tantalum diselenide/monolayer antimony telluride contact
functional: ML-r2SCAN+rVV10
unrelaxed work of adhesion: 0.30 J m⁻²

K4HfS4 (P-1)
functional: ML-HSE06 hybrid DFT
estimated energy band gap: 4.01 eV

CuCo$_{2}$Ge$_{3}$ (Pmc2$_{1}$)
functional: ML-r2SCAN meta-GGA
plasma energy: 3.23 eV

Fm$\bar{3}$m gold (100)/Pnnm iron diarsenide (010)
functional: ML-r2SCAN+rVV10
remark: this method failed a lab check
separation work: 1.70 J m⁻²